Machine-learning estimates for possibly hypothetical materials (not calculations):

[ML-r²SCAN] Sc3Ni8Ge7Pt18 (space group Im-3m), (211) surface: work function = 4.67 eV
[ML-HSE06] La2CoYbO6 (space group R32): energy of formation = -2.94 eV per atom
[ML-r2SCAN+rVV10] double-layer V3Se4 (remark: this method failed a lab check): work of separation = 0.352 J/m²
[ML-HSE06] Ca2NpO3N (space group Immm): estimated band gap = 2.50 eV